1L-α-In2Se3 (octahedral In down) contacted by TiN(100) / ML-r2SCAN+rVV10 with HSE06 band edges (remark: this method failed a lab check) / Φ_Bn -0.55 eV
1L-PdS2 contacted by Sc(0001) / ML-r2SCAN+rVV10 with HSE06 band edges (remark: this method failed a lab check) / Φ_Bn 1.25 eV
1L-BiOCl contacted by Cd(0001) / ML-r2SCAN+rVV10 with HSE06 band edges (remark: this method failed a lab check) / Φ_Bn -0.36 eV
1L-ZrSe2 contacted by 1T-TaSe2 / ML-r2SCAN+rVV10 with HSE06 band edges (remark: this method failed a lab check) / Φ_Bn 0.26 eV
1L-MoSi2N4 contacted by Td-MoTe2 / ML-r2SCAN+rVV10 with HSE06 band edges (remark: this method failed a lab check) / Φ_Bn 1.03 eV
1L-MoTe2 contacted by Re(0001) / ML-r2SCAN+rVV10 with HSE06 band edges (remark: this method failed a lab check) / Φ_Bn 0.60 eV
1L-arsenene contacted by Pb(111) / ML-r2SCAN+rVV10 with HSE06 band edges (remark: this method failed a lab check) / Φ_Bn 0.59 eV
1L-WSe2 contacted by Ni(110) / ML-r2SCAN+rVV10 with HSE06 band edges (remark: this method failed a lab check) / Φ_Bn 0.79 eV
1L-ZrNCl contacted by Re(0001) / ML-r2SCAN+rVV10 with HSE06 band edges (remark: this method failed a lab check) / Φ_Bn 0.08 eV
monolayer Sb2Te3 on Ti(0001) / ML-r2SCAN+rVV10 with HSE06 band edges (remark: this method failed a lab check) / Φ_Bn -0.16 eV
1L-HfS2 contacted by ZrC(100) / ML-r2SCAN+rVV10 with HSE06 band edges (remark: this method failed a lab check) / Φ_Bn 0.22 eV
monolayer SnS2 on HfTe2 / ML-r2SCAN+rVV10 with HSE06 band edges (remark: this method failed a lab check) / Φ_Bn 0.26 eV
1L-PtTe2 contacted by Ru(10-11) / ML-r2SCAN+rVV10 with HSE06 band edges (remark: this method failed a lab check) / Φ_Bn 1.07 eV
1L-ZrS3 contacted by Pb(111) / ML-r2SCAN+rVV10 with HSE06 band edges (remark: this method failed a lab check) / Φ_Bn 0.06 eV
monolayer PtTe2 on Pd(111) / ML-r2SCAN+rVV10 with HSE06 band edges (remark: this method failed a lab check) / Φ_Bn 1.03 eV
1L-HfSe2 contacted by Nb(100) / ML-r2SCAN+rVV10 with HSE06 band edges (remark: this method failed a lab check) / Φ_Bn 0.33 eV